* Fe₄N(100) on top of InP(100): ML-r2SCAN+rVV10 (remark: this method failed a lab check) W_sep 3.02 J m⁻²